formula  space group  case  functional  heat of solution with respect to the pure elemental solute [eV]
cubic Ir  Fm-3m, cubic  Sr at infinite dilution  ML-DFT-r2SCAN  3.53
fcc Al  -  Sn at infinite dilution  ML-DFT-r2SCAN  1.14